Estimated by a model fitted to DFT

La (0001) (P6$_3$/mmc)/Sc$_3$InN (110) (Pm$\bar{3}$m) was studied in surrogate r2SCAN+rVV10, where its work of separation equals 1.91 J/m2.
TiGa$_3$ (001) (I4/mmm)/BaSe (100) (Fm$\bar{3}$m) was studied in surrogate r2SCAN+rVV10 (remark: this method failed a lab check: work of separation), where its work of separation equals 0.75 J/m2.
Within surrogate r2SCAN+rVV10, HoTl (110) (Pm$\bar{3}$m)/ZnSiN$_2$ (100) (Pna2$_1$) (remark: this method failed a lab check: work of separation) is found to have a work of separation of 2.41 J/m2.
Within surrogate r2SCAN+rVV10, P63/mmc PtSb(10-10) on P63/mmc C(0001) is found to have a work of separation of 0.3 J/m2.
Ni$_3$Se$_2$ (01$\bar{1}$2) (R32)/BiScO$_3$ (010) (Cc) was studied in surrogate r2SCAN+rVV10 (remark: this method failed a lab check: work of separation), where its work of separation equals 0.74 J/m2.
Within surrogate r2SCAN+rVV10, NiGe (001) (Pnma)/PtCoO$_2$ (11$\bar{2}$0) (R$\bar{3}$m) is found to have a work of separation of 2.57 J/m2.
Pnma NiGe(001) on P4/nmm BiOBr(001) was studied in surrogate r2SCAN+rVV10 (remark: this method failed a lab check: work of separation), where its work of separation equals 0.34 J/m2.
Within surrogate r2SCAN+rVV10, ZrC (100) (Fm$\bar{3}$m)/La$_3$TaO$_7$ (110) (Cmcm) (remark: this method failed a lab check: work of separation) is found to have a work of separation of 1.25 J/m2.
ThTe (111) (Pm$\bar{3}$m)/Mo$_3$Si (110) (Pm$\bar{3}$n) was studied in surrogate r2SCAN+rVV10, where its work of separation equals 3.45 J/m2.
Cu (100) (Fm$\bar{3}$m)/TiH$_2$ (101) (I4/mmm) was studied in surrogate r2SCAN+rVV10, where its work of separation equals 2.52 J/m2.
AlGaAs$_2$ (100) (P$\bar{4}$m2) [zincblende (110)]/CsCl (110) (Pm$\bar{3}$m) was studied in surrogate r2SCAN+rVV10, where its work of separation equals 0.4 J/m2.
Na$_3$As (0001) (P6$_3$/mmc)/BaTiF$_6$ (11$\bar{2}$0) (R$\bar{3}$m) was studied in surrogate r2SCAN+rVV10, where its work of separation equals 0.56 J/m2.
Zr$_9$S$_2$ (101) (I4$_1$/amd)/MoO$_2$ (100) (P4$_2$/mnm) was studied in surrogate r2SCAN+rVV10, where its work of separation equals 3.41 J/m2.
Pm-3m YbPd(110) on P63/mmc WSe2(0001) was studied in surrogate r2SCAN+rVV10 (remark: this method failed a lab check: work of separation), where its work of separation equals 1.01 J/m2.
R-3c InBO3(10-11) on R-3c IrF3(01-12) was studied in surrogate r2SCAN+rVV10, where its work of separation equals 1.37 J/m2.
Within surrogate r2SCAN+rVV10, ZrN (100) (Fm$\bar{3}$m)/Ti$_3$InN (100) (Pm$\bar{3}$m) is found to have a work of separation of 2.41 J/m2.
Within surrogate r2SCAN+rVV10, AlAsO$_4$ (01$\bar{1}$2) (P3$_1$21)/SiO$_2$ (100) (P4$_1$2$_1$2) is found to have a work of separation of 2.77 J/m2.
Within surrogate r2SCAN+rVV10, I4/mcm Ta2Si(112) on P4/mmm TaRu(110) is found to have a work of separation of 4.72 J/m2.
Within surrogate r2SCAN+rVV10, Nb (110) (Im$\bar{3}$m)/ZnSiAs$_2$ (100) (I$\bar{4}$2d) (remark: this method failed a lab check: work of separation) is found to have a work of separation of 2.68 J/m2.
Within surrogate r2SCAN+rVV10, RuAl (111) (Pm$\bar{3}$m)/Ni$_3$Ge (111) (Pm$\bar{3}$m) is found to have a work of separation of 3.89 J/m2.
Within surrogate r2SCAN+rVV10, Zn (0001) (P6$_3$/mmc)/Mo$_3$Te$_4$ (10$\bar{1}$1) (R$\bar{3}$) is found to have a work of separation of 0.79 J/m2.
Within surrogate r2SCAN+rVV10, I-42d CuAlS2(101) on P3m1 CuScS2(11-20) is found to have a work of separation of 0.55 J/m2.
NaYS$_2$ (0001) (R$\bar{3}$m)/CaCd$_2$As$_2$ (0001) (P$\bar{3}$m1) was studied in surrogate r2SCAN+rVV10, where its work of separation equals 0.51 J/m2.
TlBiS$_2$ (0001) (R$\bar{3}$m)/NaTmS$_2$ (0001) (R$\bar{3}$m) was studied in surrogate r2SCAN+rVV10, where its work of separation equals 0.92 J/m2.
Within surrogate r2SCAN+rVV10, I41/amd LuVO4(100) on I41/amd ZrSiO4(100) is found to have a work of separation of 2.06 J/m2.
Within surrogate r2SCAN+rVV10, Ta (110) (Im$\bar{3}$m)/V$_3$Ge (110) (Pm$\bar{3}$n) is found to have a work of separation of 5.27 J/m2.
Within surrogate r2SCAN+rVV10, Sb (0001) (R$\bar{3}$m)/MgF$_2$ (100) (P4$_2$/mnm) (remark: this method failed a lab check: work of separation) is found to have a work of separation of 0.22 J/m2.
NbPd$_3$ (001) (I4/mmm)/LaCuO$_2$ (01$\bar{1}$2) (R$\bar{3}$m) was studied in surrogate r2SCAN+rVV10 (remark: this method failed a lab check: work of separation), where its work of separation equals 2.44 J/m2.
Within surrogate r2SCAN+rVV10, Mo$_2$C (010) (Pbcn)/Ni$_3$Si (110) (Pm$\bar{3}$m) is found to have a work of separation of 5.05 J/m2.
Within surrogate r2SCAN+rVV10, C2/m CoGe(100) on F-43m HfPdSn(100) (remark: this method failed a lab check: work of separation) is found to have a work of separation of 2.73 J/m2.
Within surrogate r2SCAN+rVV10, YPt$_3$ (100) (Pm$\bar{3}$m)/MoP (0001) (P$\bar{6}$m2) is found to have a work of separation of 5.24 J/m2.
Within surrogate r2SCAN+rVV10, RbBr (100) (Fm$\bar{3}$m)/FeF$_2$ (110) (P4$_2$/mnm) is found to have a work of separation of 0.4 J/m2.